Machine-learning estimates, not calculations

According to ML-estimated HSE06, the Hf_Ga-Be_i pair in wurtzite GaN (remark: shallow levels aren't counted) has a +3/+1 ionization level above the VBM of 2.84 eV. According to ML-HSE06, the C_O-Li_i pair in α-Al2O3 (R-3c) (remark: shallow levels aren't counted) has a ε(+3/+1) − E_V of 2.47 eV. According to ML-estimated r2SCAN, interstitially diffusing N [-1] in monoclinic HfO2 has a migration barrier of 1.91 eV. According to ML-predicted HSE06, substitutional Al on the Si site next to the Ag_Si substitutional defect in diamond cubic Si (Fd-3m) (remark: shallow levels aren't counted) has a 0/-1 transition level relative to the CBM (downward) of 0.52 eV. According to ML-estimated HSE06, Se on C's site next to interstitial C in 4H-SiC has a neutral binding energy of 2.5 eV. According to ML-estimated HSE06, the nearest-neighbour pair of interstitial Cu and substitutional B on the Zr site in monoclinic ZrO2 has a binding energy (positive if they attract) (B_Zr(-1) + Cu_i(0) → B_Zr–Cu_i(-1)) of 1.74 eV. At the ML-predicted HSE06 level, Sn at a site normally held by Si adjacent to an empty Si lattice site in alpha-quartz SiO2 (P3221) shows a Fermi-level-dependent binding energy at the valence band's top of 2.55 eV. According to estimated HSE06, a nearest-neighbor pair of an extra, interstitial Cr atom and substitutional Cl on the O sublattice in beta-Ga2O3 (C2/m) has a pair binding energy (Cl_O(+1) + Cr_i(+1) → Cl_O–Cr_i(+2)) of -0.51 eV. At the ML-estimated HSE06 level, La substituting for Al as a nearest neighbour of substitutional C on the N site in wurtzite AlN shows a pair binding energy for a Fermi level at mid-gap of -0.09 eV.